Properties predicted by machine learning for materials that may not exist.

amorphous Te-Ag-S (38 at.% Ag and 23 at.% S, balance Te) was studied in ML-r2SCAN+rVV10 (remark: a learned potential made the glass), where its mass density ρm equals 6.53 g/cm^3.